1. Ru(0001)–TiN(110) interface: ML-r2SCAN+rVV10 (remark: this method failed a lab check) interfacial cleavage energy 3.98 J/m2